HfTi2N (space group R-3m) by ML-r2SCAN meta-GGA => sunlight absorbed by an opaque piece 45.0 %